# Neural-network predictions for materials that may not exist

With ML-r2SCAN, we obtain for tetragonal La$_{2}$PdPt$_{3}$Ge$_{4}$ (space group P$\bar{4}$m2, #115) an elastic constant (C11) of 197 GPa.